Estimates, from a fitted model

# ML-estimated coefficient of thermal conductivity [W/(m K)]; ML-estimated bulk modulus [GPa]; ML-estimated modulus of rigidity [GPa]; ML-estimated Debye temperature [K]
MnAsS$_{3}$ | 2.8, 32.0, 19.5, 251
Hf$_{0.04}$Ge$_{0.96}$O$_{2}$ | 16, 100, 56, 489
Cd$_{3}$As$_{1.4}$P$_{0.6}$ | 1.6, 58, 21.8, 193
Na$_{2}$ZrSeO$_{6}$ | 2.9, 112, 69, 544
PdC | 26, 170, 60, 352
In$_{4}$Se$_{3}$Te | 2.2, 31.0, 14.3, 166
Cr$_{4}$EuB$_{3}$Ge$_{10}$ (#8) | 3.5, 116, 82, 393
CsLiS | 1.2, 23.0, 14.5, 225
Er$_{2}$Yb$_{2}$Lu$_{1.8}$Gd$_{0.2}$Si$_{6}$O$_{21}$ | 4.2, 154, 68, 475
Sm$_{2}$Bi$_{2}$P$_{6}$Pb$_{2}$Se$_{23}$ | 0.65, 30.6, 13.4, 171
LiCu2SbS4 | 2.6, 57, 23.3, 308
Mn$_{3}$Cr$_{2}$HgBi$_{12}$Se$_{25}$ | 0.63, 42.4, 18.6, 169
BeAl1.98Cr0.02O4 | 29, 243, 160, 1045
Ba$_{0.999}$Nd$_{0.001}$F$_{2.001}$ | 6.6, 57, 25.2, 282
ZnGeP$_{0.89}$As$_{1.11}$ | 8, 75, 45.0, 360
Cd$_{2}$Ge | 12, 59, 25.9, 231
Mn$_{3}$SiRh | 9, 131, 82, 470
KSmSe2 | 2.5, 37.8, 23.5, 230
Sc$_{0.37}$Yb$_{1.63}$Si$_{2}$O$_{7}$ | 3.9, 154, 68, 513
Gd$_{2}$Sn$_{2}$S$_{7}$ | 1.0, 72, 33.4, 286
Mo$_{0.76}$V$_{1.24}$Mn$_{4}$ | 9, 152, 86, 434
MnNb2SI2O12 | 1.6, 58, 30.7, 317
CuSbSeO | 1.2, 79, 32.2, 267
AgBS$_{2}$ (#122) | 1.6, 92, 26.7, 297